Estimated by a model fitted to DFT

ML-estimated r2SCAN+rVV10 predicts that Bi (011̄2) (R3̄m)/PrBr₃ (112̄0) (P6₃/m) (remark: this method failed a lab check: work of separation) has a work of interfacial separation of 0.2 J/m^2.

ML-estimated r2SCAN+rVV10 gives P213 CoSi(100) on P63/mmc Mg(10-10) a work of interfacial separation of 2.21 J/m^2.

ML-estimated r2SCAN+rVV10 gives BaTiO₃ (110) (P4mm)/BN (110) (F4̄3m) a work of interfacial separation of 1.53 J/m^2.

ML-estimated r2SCAN+rVV10 predicts that MnPt (001) (P4/mmm)/Ru (101̄0) (P6₃/mmc) has a work of interfacial separation of 4.84 J/m^2.

ML-estimated r2SCAN+rVV10 predicts that P-6m2 WC(11-20) on Im-3m Li(110) has a work of interfacial separation of 2.55 J/m^2.

ML-estimated r2SCAN+rVV10 gives OsSb₂ (010) (Pnnm)/KCl (100) (Fm3̄m) a work of interfacial separation of 0.24 J/m^2.

ML-estimated r2SCAN+rVV10 predicts that LiRhO₂ (0001) (R3̄m)/Rb₂PtC₂ (101̄0) (P3̄m1) has a work of interfacial separation of 1.12 J/m^2.

ML-estimated r2SCAN+rVV10 gives LuMg (100) (Pm3̄m)/NaInSe₂ (112̄0) (R3̄m) (remark: this method failed a lab check: work of separation) a work of interfacial separation of 2.58 J/m^2.

ML-estimated r2SCAN+rVV10 gives LaCuO₃ (112̄0) (R3̄c)/Ca₂AsI (101̄4) (R3̄m) (remark: this method failed a lab check: work of separation) a work of interfacial separation of 1.71 J/m^2.

ML-estimated r2SCAN+rVV10 gives ZrSi₂ (010) (Cmcm)/AgLaOS (001) (P4/nmm) (remark: this method failed a lab check: work of separation) a work of interfacial separation of 2.41 J/m^2.

ML-estimated r2SCAN+rVV10 gives YH₂ (110) (Fm3̄m)/Cu₃Au (100) (Pm3̄m) a work of interfacial separation of 1.96 J/m^2.

ML-estimated r2SCAN+rVV10 gives a film of CuPd (110) on LaPO₄ (010) (remark: this method failed a lab check: a work of adhesion's change between two substrates) a work of separation (WoS) of 0.74 J/m^2.

ML-estimated r2SCAN+rVV10 predicts that ZnO (101̄0) (P6₃mc)/ZnSiN₂ (010) (Pna2₁) has a work of interfacial separation of 1.97 J/m^2.

ML-estimated r2SCAN+rVV10 gives a film of Ba (110) on baddeleyite-type HfO₂ (001) (remark: this method failed a lab check: a work of adhesion's change between two substrates) a work of separation (WoS) of 1.31 J/m^2.

ML-estimated r2SCAN+rVV10 predicts that GdSb (100) (Fm3̄m)/BaSnO₃ (110) (Pm3̄m) (remark: this method failed a lab check: work of separation) has a work of interfacial separation of 1.74 J/m^2.

ML-estimated r2SCAN+rVV10 predicts that V₃Sn (110) (Pm3̄n)/Zr (0001) (P6₃/mmc) has a work of interfacial separation of 4.19 J/m^2.

ML-estimated r2SCAN+rVV10 predicts that a film of Zr (0001) on LiF (110) (remark: this method failed a lab check: a work of adhesion's change between two substrates) has a work of separation (WoS) of 0.8 J/m^2.

ML-estimated r2SCAN+rVV10 gives ZrCl₂ (0001) (R3m)/4H SiC (0001)B a work of interfacial separation of 0.33 J/m^2.

ML-estimated r2SCAN+rVV10 predicts that Nb (110) (Im3̄m)/Ti₅Si₄ (101) (P4₁2₁2) has a work of interfacial separation of 4.15 J/m^2.

ML-estimated r2SCAN+rVV10 gives Co₂MnSi (110) (Fm3̄m)/GeSe (001) (Pnma) (remark: this method failed a lab check: work of separation) a work of interfacial separation of 1.67 J/m^2.

ML-estimated r2SCAN+rVV10 predicts that Fm-3m Au(111) on R-3m KHoS2(0001) (remark: this method failed a lab check: work of separation) has a work of interfacial separation of 0.39 J/m^2.

ML-estimated r2SCAN+rVV10 gives Ti₂O (011̄1) (P3̄m1)/TaP (103) (I4₁md) a work of interfacial separation of 3.11 J/m^2.

ML-estimated r2SCAN+rVV10 gives PdTe₂ (0001) (P3̄m1)/PtTe (0001) (R3̄m) a work of interfacial separation of 0.71 J/m^2.

ML-estimated r2SCAN+rVV10 gives Fd-3m PrMg2(111) on P3121 IrGe4(0001) a work of interfacial separation of 3.2 J/m^2.